# A fitted model's guesses for real and hypothetical materials (not first-principles results)

When In0.25Ga0.75As0.0625Sb0.9375/Cd0.375Mg0.625Se0.8125Te0.1875 on GaSb(001) is calculated with ML-HSE06+SOC (remark: this method failed a lab check), the E<sub>c</sub>(Cd<sub>0.375</sub>Mg<sub>0.625</sub>Se<sub>0.8125</sub>Te<sub>0.1875</sub>) - E<sub>c</sub>(In<sub>0.25</sub>Ga<sub>0.75</sub>As<sub>0.0625</sub>Sb<sub>0.9375</sub>) is 0.2 eV.
When the CLa<sub>6</sub>Zn<sub>2</sub> (11-2) surface in P2<sub>1</sub>/c is calculated with ML-PBEsol, the E<sub>surf</sub> is 0.8 J m⁻².
When amorphous P<sub>49</sub>As<sub>22</sub>Te<sub>7</sub>Se<sub>22</sub> is calculated with ML-r²SCAN+rVV10 (remark: a learned potential made the glass), the mass per unit volume is 3.9 g/cm³.
We ran ML-r²SCAN+rVV10 with HSE06 band edges on the Fe (110) [Im-3m]/ZnGa<sub>2</sub>O<sub>4</sub> (110) [Fd-3m] contact (remark: this method failed a lab check) and found that its n-SBH is 0.9 eV.